ML estimates for materials that may not exist.

- monoclinic strontium dialuminate (001) on top of half-Heusler TmNiSb(100): ML-r²SCAN+rVV10 with HSE06 band edges (remark: 4f levels left out) valence offset (film less substrate) -4.1 eV
- Ni5PdS4 (C2, no. 5): ML-r²SCAN, quasi-harmonic to first order mean linear thermal expansion at 300 K by r2SCAN 11 10⁻⁶/K
- SrCa5O6 (C2/m, no. 12), Li at an interstitial site: an ML model of the study of a defect (r²SCAN, against HSE06's band edges) (remark: further charges may be stable) defect's formation energy in mid-gap, under the growth that favours it 0.4 eV
- BaMg3TiN4 (Cm, no. 8), Tb incorporated on the Ti sublattice: ML-r²SCAN with HSE06 band edges (remark: further charges may be stable; 4f levels left out) transition level above valence band (+1/0) 0.3 eV
- Li3Al (Pm-3m, no. 221), (211)-oriented surface: ML-r²SCAN+rVV10 work function 3.2 eV
- P63/mmc Re(0001) on I4/mmm Sr4As2O(101), fit 2: ML-r²SCAN+rVV10 (remark: this method failed a lab check) work of separation 1.5 J/m²
- cubic ZrMo2(110)/cubic beryllium selenide (110) interface: ML-r²SCAN+rVV10 with HSE06 band edges (remark: this method failed a lab check) electron barrier 1.3 eV
- CuBSeS (Pna21, no. 33), (001)-oriented surface, from the bulk band edges: ML-r²SCAN+rVV10 ionization potential 5.1 eV
- tantalum(110) on diniobium carbide (01−12) (anti-CdI2 structure): ML-r²SCAN+rVV10 (remark: this method failed a lab check) work of separation 4.2 J/m²
- β-Al0.75Ga1.25O3/β-Al0.5In0.5GaO3 on β-Al1.25In0.25Ga0.5O3(−201): an ML model of a dielectric-dependent hybrid with spin–orbit coupling (remark: this method failed a lab check) hole barrier from the first layer into the second -0.6 eV
- double-layer CaBi2O4: ML-r²SCAN+rVV10 (remark: this method failed a lab check) work of separation 0.36 J/m²
- face-centered cubic palladium(110)/pyroxene-type BiGaO3(001) interface: ML-r²SCAN+rVV10 with HSE06 band edges (remark: this method failed a lab check) electron barrier 1.1 eV
- Sr2LiMnZnAu2O10 (P-1, no. 2): ML-r2SCAN electronic permittivity 5.6
- Tl9Co2Ni2O26 (P-1, no. 2): ML-r²SCAN+U+rVV10 estimated band gap 0.3 eV
- FeAl3O6 (P-1, no. 2), N incorporated on the O sublattice, in the growth environment that most promotes this defect: ML-r²SCAN with HSE06 band edges (remark: further charges may be stable) formation energy with Fermi level in mid gap 3.2 eV
- Cu2AgGa4Sn3 (P-4m2, no. 115): ML-r2SCAN energy of formation 0.1 eV per atom
- loellingite iron diarsenide, N incorporated on the As sublattice: ML-r²SCAN with HSE06 band edges (remark: further charges may be stable) transition level above valence band (+1/0) 0.7 eV
- tetragonal CoPt(101)/orthorhombic LaAsTe(101) interface: ML-r²SCAN+rVV10 with HSE06 band edges (remark: this method failed a lab check) electron barrier 0.2 eV
- Sn5Te6 (R-3m, no. 166), neutral Te vacancy, Te-rich: ML-r²SCAN+rVV10 defect formation energy 1.1 eV
- Mn6Al9Si (P4/mmm, no. 123), (101)-oriented surface: ML-r²SCAN+rVV10 surface energy 1.7 J/m²
- Y4CuGe6Au7 (Cmce): ML-r2SCAN plasma frequency 3.5 eV
- La4Y2In4PtPb6 (C2/m, no. 12): ML-r²SCAN, quasi-harmonic to first order mean linear thermal expansion at 300 K by r2SCAN 14 10⁻⁶/K
- CsAl2GeAs (Pnma): ML-r²SCAN+rVV10 energy of formation -0.4 eV per atom
- Fr2HCl (R-3m, no. 166): ML-r²SCAN+rVV10 mean electron mass 0.5 electron masses
- half-Heusler TiPtSb, (110)-oriented surface: ML-r2SCAN adsorption energy of H by r2SCAN -0.5 eV
- HfC on BP(110): ML-r2SCAN interface energy 1.6 J/m²
- BaSr4Pt (Pmma, no. 51): ML-r2SCAN bulk modulus 14 GPa
- junction between indium phosphide and Zn0.5Cd0.3125Mg0.1875Te, pseudomorphic on InP(001): ML-HSE06 with spin–orbit coupling (remark: this method failed a lab check) electron barrier from the first layer into the second 0.9 eV
- AuBe on amorphous HfO2 with 2 O/nm² between them: ML-r2SCAN (remark: a learned potential made the glass; this method failed a lab check) effective work function 4.0 eV
- La8RhCoPt2 (P2/m): ML-r2SCAN plasma frequency 2.4 eV
- SrY14Hf15BeN31 (Pc, no. 7): ML-PBEsol shear modulus 151 GPa
- pyrochlore bismuth iridate (111)/tetragonal cadmium tin phosphide (100) junction: ML-r²SCAN+rVV10 (remark: this method failed a lab check) work of separation 1.6 J/m²